Al (111) bonded to Pd2Si (11−21) was studied in ML-r²SCAN+rVV10, where its interface distance d_int equals 1.92 Å.